Estimated by a model fitted to DFT

surrogate hybrid DFT (HSE06) predicts that the (In(Ga) + P(Ga)) complex in wurtzite gallium mononitride in P63mc has an association energy for EF at the CBM (positive means attraction) of 0.26 eV.
ML-estimated hybrid DFT (HSE06) predicts that the (Ti(W) + H(i)) complex in 2H-tungsten(IV) sulfide has an association energy for EF at midgap (positive means attraction) of 1.44 eV.
estimated hybrid DFT (HSE06) gives the (V(O) + Na(i)) complex in cubic yttrium sesquioxide (remark: shallow levels aren't counted) a donor level (0/+) above Ev of 4.87 eV.
ML-hybrid DFT (HSE06) gives the (Si(Ga) + Cu(i)) complex in 3C-gallium monophosphide an association energy for Si(Ga)[+] + Cu(i)[-] → (Si(Ga)-Cu(i))[0] (positive means attraction) of 0.85 eV.
ML-estimated hybrid DFT (HSE06) gives the (V(C) + Cl(i)) complex in 4H-carborundum in P63mc an association energy for neutral defects (positive means attraction) of 4.33 eV.
ML-predicted hybrid DFT (HSE06) gives the (Lu(Hf) + N(i)) complex in polar orthorhombic hafnium(IV) oxide in Pca21 an association energy for Lu(Hf)[-] + N(i)[3+] → (Lu(Hf)-N(i))[2+] (positive means attraction) of 0.87 eV.
estimated hybrid DFT (HSE06) predicts that S on O's site next to Si on In's site in bixbyite In2O3 in Ia-3 (remark: shallow levels aren't counted) has a transition level (3+/5+) above Ev of 0.81 eV.
ML-hybrid DFT (HSE06) gives the (Fe(Si) + Se(N)) complex in beta-trisilicon tetranitride an association energy for Fe(Si)[-] + Se(N)[+] → (Fe(Si)-Se(N))[0] (positive means attraction) of 1.17 eV.
surrogate hybrid DFT (HSE06) gives the (Mo(Ga) + Ga(i)) complex in monoclinic gallium sesquioxide an association energy for Mo(Ga)[0] + Ga(i)[3+] → (Mo(Ga)-Ga(i))[3+] (positive means attraction) of 0.61 eV.
surrogate DFT (r2SCAN) gives Mn migration by the interstitial mechanism in GaAs in F-43m (zinc-blende, charge 0) a migration barrier of 0.4 eV.
ML-hybrid DFT (HSE06) predicts that the (Te(O) + F(i)) complex in rutile tin(IV) oxide in P42/mnm (remark: shallow levels aren't counted) has a transition level (-/+) above Ev of 1.8 eV.
ML-hybrid DFT (HSE06) gives the (O(C) + C(i)) complex in diamond (carbon) (remark: shallow levels aren't counted) a double acceptor level (2-/-) above Ev of 5.13 eV.
estimated hybrid DFT (HSE06) gives the (Sb(Si) + Mn(i)) complex in diamond cubic elemental silicon in Fd-3m (remark: shallow levels aren't counted) a double donor level (+/2+) below Ec of 0.48 eV.
ML-estimated DFT (r2SCAN) predicts that cobalt interstitial migration in θ-aluminum(III) oxide in C2/m (charge state +3) has a migration barrier of 1.36 eV.
ML-predicted DFT (r2SCAN) gives diffusion of titanium-site oxygen via titanium vacancies in C54 titanium disilicide in Fddd a migration barrier of 3.41 eV.
estimated hybrid DFT (HSE06) gives the (C(O) + Cd(Zr)) complex in monoclinic zirconium(IV) oxide an association energy for neutral defects (positive means attraction) of 5.49 eV.
ML-predicted hybrid DFT (HSE06) gives O on Ge's site next to interstitial Cl in α-quartz GeO2 in P3121 an association energy for O(Ge)[-] + Cl(i)[-] → (O(Ge)-Cl(i))[2-] (positive means attraction) of 2.33 eV.
surrogate hybrid DFT (HSE06) predicts that Fe on Mg's site next to Na on Mg's site in MgO in Fm-3m (remark: shallow levels aren't counted) has a donor level (0/+) above Ev of 0.99 eV.
ML-estimated hybrid DFT (HSE06) predicts that N on O's site next to interstitial F in wurtzite ZnO in P63mc (remark: shallow levels aren't counted) has a double donor level (+/2+) above Ev of 0.79 eV.
surrogate hybrid DFT (HSE06) predicts that the (Ba(Al) + Mn(Al)) complex in wurtzite aluminium nitride has an association energy for Ba(Al)[-] + Mn(Al)[0] → (Ba(Al)-Mn(Al))[-] (positive means attraction) of 0.56 eV.
estimated hybrid DFT (HSE06) predicts that the (Ag(La) + Ni(i)) complex in hexagonal lanthanum sesquioxide in P-3m1 (remark: shallow levels aren't counted) has a double donor level (+/2+) above Ev of 0.87 eV.
ML-hybrid DFT (HSE06) gives diffusion of boron-site rhenium via boron vacancies in zinc-blende boron nitride in F-43m (charge state -2) a migration barrier of 3.93 eV.
ML-hybrid DFT (HSE06) predicts that Al on Si's site next to interstitial C in alpha-quartz SiO2 in P3221 (remark: shallow levels aren't counted) has a donor level (0/+) below Ec of 4.29 eV.